Surrogate-model predictions

Within ML-estimated r2SCAN meta-GGA, Sb migration by the interstitial mechanism in Ga2O3 [C2/m] (β-phase, charge +1) is found to have a migration barrier of 0.59 eV.

Interstitial iron (Fe_{i}) diffusion in corundum Al2O3 (neutral charge state) was studied in ML-r2SCAN meta-GGA, where its migration barrier equals 2 eV.

Within ML-estimated HSE06 hybrid DFT, S on O's site next to interstitial Cl in α-quartz GeO2 [P3121] is found to have a binding energy of the complex (neutral defects, positive means attraction) of 0.56 eV.

Within ML-HSE06 hybrid DFT, a manganese–vacancy defect pair (Mn_{Sn}–Va_{O}) in cassiterite (SnO2) is found to have a binding energy of the complex (Mn_{Sn}[0] + Va_{O}[2+] → (Mn_{Sn}-Va_{O})[2+], positive means attraction) of 0.42 eV.

An arsenic–molybdenum defect pair (As_{O}–Mo_{Hf}) in monoclinic HfO2 was studied in estimated HSE06 hybrid DFT (remark: shallow levels aren't counted), where its ε(2−/3−) − Ev equals 5.62 eV.

An aluminum–hafnium defect pair (Al_{Ga}–Hf_{Ga}) in CuAu-I ordered In0.5Ga0.5As [P-4m2] (an ordered alloy) was studied in ML-estimated HSE06 hybrid DFT, where its binding energy of the complex (EF at the CBM, positive means attraction) equals -0.02 eV.

A silicon–zirconium defect pair (Si_{Al}–Zr_{Al}) in AlAs was studied in ML-predicted HSE06 hybrid DFT, where its binding energy of the complex (Si_{Al}[1+] + Zr_{Al}[1+] → (Si_{Al}-Zr_{Al})[2+], positive means attraction) equals -0.26 eV.

A phosphorus–tantalum defect pair (P_{Si}–Ta_{Si}) in beta-Si3N4 [P6_3/m] was studied in surrogate HSE06 hybrid DFT, where its binding energy of the complex (neutral defects, positive means attraction) equals 2.3 eV.

Within ML-HSE06 hybrid DFT, an oxygen–nickel defect pair (O_{Si}–Ni_{i}) in Si (remark: shallow levels aren't counted) is found to have an ε(0/1−) − Ev of 0.98 eV.

A fluorine–tungsten defect pair (F_{N}–W_{Ga}) in GaN was studied in ML-HSE06 hybrid DFT, where its binding energy of the complex (EF at the VBM, positive means attraction) equals -2.74 eV.

A tungsten–copper defect pair (W_{Si}–Cu_{i}) in 4H-SiC [P6_3mc] was studied in ML-estimated HSE06 hybrid DFT (remark: shallow levels aren't counted), where its ε(3+/2+) − Ev equals 0.62 eV.

A barium–gallium defect pair (Ba_{Ga}–Ga_{As}) in GaAs was studied in estimated HSE06 hybrid DFT (remark: shallow levels aren't counted), where its ε(0/1−) − Ev equals 0.54 eV.

Ge on Al's site next to interstitial Na in wurtzite AlN [P63mc] was studied in ML-estimated HSE06 hybrid DFT (remark: shallow levels aren't counted), where its ε(0/1−) − Ev equals 5.42 eV.

Pd migration by the interstitial mechanism in ZrO2 [P21/c] (monoclinic, charge +1) was studied in surrogate r2SCAN meta-GGA, where its migration barrier equals 2.72 eV.

Within surrogate HSE06 hybrid DFT, an iron–tin defect pair (Fe_{Zn}–Sn_{Zn}) in ZnO is found to have a binding energy of the complex (Fe_{Zn}[1+] + Sn_{Zn}[2+] → (Fe_{Zn}-Sn_{Zn})[3+], positive means attraction) of -0.77 eV.

Within surrogate HSE06 hybrid DFT, a molybdenum–nitrogen defect pair (Mo_{Cu}–N_{O}) in cuprite (Cu2O) is found to have a binding energy of the complex (Mo_{Cu}[1+] + N_{O}[0] → (Mo_{Cu}-N_{O})[1+], positive means attraction) of 0.42 eV.